Machine-learning estimates, not calculations

Crystal, Functional, Work of separation (WoS) [J/m2]
P4/mmm TiAl(101) on I41md NbP(001), ML-r²SCAN+rVV10, 4.02
film of orthorhombic K2S3 (010) on cubic SrMnO3 (100), ML-r²SCAN+rVV10, 1.32
film of TiO2 (112) [I41/amd] on orthorhombic SiS2 (010), ML-r²SCAN+rVV10, 0.26
film of cubic MgAg (111) on hexagonal Ho (0001), ML-r²SCAN+rVV10, 2.44